Estimated by a model fitted to DFT

formula, functional, remark, result
Fm-3m Pt(100) on P63/mmc Cr2AlC(0001), surrogate r²SCAN+rVV10, -, work per unit area to separate the interface into two free surfaces 5.9 J m⁻²
film of PdTe(10-10) on ThRh3(100), surrogate r²SCAN+rVV10, -, work per unit area to separate the interface into two free surfaces 3.2 J m⁻²
film of Bi2Ir2O7(111) on t-HfO2(101), surrogate r²SCAN+rVV10, this method failed a lab check: work of separation, work per unit area to separate the interface into two free surfaces 2.5 J m⁻²
film of CuNbO3(110) on ScVO4(101), surrogate r²SCAN+rVV10, -, work per unit area to separate the interface into two free surfaces 1 J m⁻²
film of ZrS(001) on Sr2Nb5O9(001), surrogate r²SCAN+rVV10, -, work per unit area to separate the interface into two free surfaces 0.9 J m⁻²
film of Ag(111) on MnTiO3(10-14), surrogate r²SCAN+rVV10, this method failed a lab check: work of separation, work per unit area to separate the interface into two free surfaces 0.8 J m⁻²
film of PtSi(100) on hexagonal MoTe2(0001), surrogate r²SCAN+rVV10, this method failed a lab check: work of separation, work per unit area to separate the interface into two free surfaces 0.6 J m⁻²
film of Cs2PbCl6(110) on CuGaS2(110), surrogate r²SCAN+rVV10, -, work per unit area to separate the interface into two free surfaces 0.4 J m⁻²
film of CoSi2(111) on rhombohedral MoS2(0001), surrogate r²SCAN+rVV10, this method failed a lab check: work of separation, work per unit area to separate the interface into two free surfaces 0.4 J m⁻²
Pm-3m SrTl(111) on Cmcm Fe3Al2Si4(010), surrogate r²SCAN+rVV10, -, work per unit area to separate the interface into two free surfaces 1.9 J m⁻²
film of LaNi2(111) on NdB6(111), surrogate r²SCAN+rVV10, -, work per unit area to separate the interface into two free surfaces 2.2 J m⁻²
film of YPo(100) on TiN(100), surrogate r²SCAN+rVV10, -, work per unit area to separate the interface into two free surfaces 0.8 J m⁻²
film of ScSe(100) on AlGaAs2(112) [zincblende (110)], surrogate r²SCAN+rVV10, this method failed a lab check: work of separation, work per unit area to separate the interface into two free surfaces 0.9 J m⁻²
film of BaMg2Sb2(0001) on MgTe(11-20), surrogate r²SCAN+rVV10, -, work per unit area to separate the interface into two free surfaces 0.4 J m⁻²
film of SmRh(111) on TbTe(100), surrogate r²SCAN+rVV10, -, work per unit area to separate the interface into two free surfaces 1.7 J m⁻²
film of AuSn(10-10) on CaGeN2(001), surrogate r²SCAN+rVV10, this method failed a lab check: work of separation, work per unit area to separate the interface into two free surfaces 1.4 J m⁻²
P63/mmc V2AlC(0001) on P3221 SiO2(01-11), surrogate r²SCAN+rVV10, this method failed a lab check: work of separation, work per unit area to separate the interface into two free surfaces 2.5 J m⁻²
Cmcm Hf3AlN(001) on Pm-3m HfRu(110), surrogate r²SCAN+rVV10, -, work per unit area to separate the interface into two free surfaces 3.6 J m⁻²
film of ZrGe2(010) on Ru2Si(010), surrogate r²SCAN+rVV10, -, work per unit area to separate the interface into two free surfaces 3.6 J m⁻²
C2/m NbTe2(10-1) on P212121 BaSiO3(001), surrogate r²SCAN+rVV10, this method failed a lab check: work of separation, work per unit area to separate the interface into two free surfaces 0.3 J m⁻²
film of Nb2AlC(0001) on RbHoSe2(0001), surrogate r²SCAN+rVV10, this method failed a lab check: work of separation, work per unit area to separate the interface into two free surfaces 0.4 J m⁻²
P4/mmm FePt(001) on P63/mmc Os(0001), surrogate r²SCAN+rVV10, -, work per unit area to separate the interface into two free surfaces 5.5 J m⁻²
I4/m Hf5Te4(110) on Im-3m Mo(110), surrogate r²SCAN+rVV10, -, work per unit area to separate the interface into two free surfaces 2.5 J m⁻²
film of TiSi2(001) (Cmcm) on CrSb(10-10), surrogate r²SCAN+rVV10, -, work per unit area to separate the interface into two free surfaces 1.8 J m⁻²
film of Ta2Ni(101) on Ti5Al2C3(0001), surrogate r²SCAN+rVV10, -, work per unit area to separate the interface into two free surfaces 4.3 J m⁻²
K(110) on CaTiO3(100) (orthorhombic perovskite structure), surrogate r²SCAN+rVV10, this method failed a lab check: a work of adhesion's change between two substrates, reversible work per unit area to separate the interface into two free surfaces 0.7 J m⁻²
film of NiB(010) on BP(100), surrogate r²SCAN+rVV10, this method failed a lab check: work of separation, work per unit area to separate the interface into two free surfaces 2.7 J m⁻²
film of Tl(10-11) on YbIn(110), surrogate r²SCAN+rVV10, -, work per unit area to separate the interface into two free surfaces 1.3 J m⁻²
film of V2B3(010) on ZnGeP2(100), surrogate r²SCAN+rVV10, this method failed a lab check: work of separation, work per unit area to separate the interface into two free surfaces 2.8 J m⁻²
P6/mmm TiB2(10-11) on Pm-3m YPd3(110), surrogate r²SCAN+rVV10, -, work per unit area to separate the interface into two free surfaces 3.5 J m⁻²
film of Sc3InN(110) on AuI(001), surrogate r²SCAN+rVV10, this method failed a lab check: work of separation, work per unit area to separate the interface into two free surfaces 1.9 J m⁻²
film of RuAs2(101) on GaSb(110), surrogate r²SCAN+rVV10, -, work per unit area to separate the interface into two free surfaces 1.4 J m⁻²